props['SrCdSiSe4 (Ama2)']['ML-estimated Debye temperature'] = '249 kelvin'
props['Cd2Ag3B4SbO12']['ML-estimated Debye temperature'] = '348 kelvin'
props['YB2Sb2 (P4/mbm)']['ML-estimated Debye temperature'] = '406 kelvin'
props['Fe2CuF6']['ML-estimated Debye temperature'] = '321 kelvin'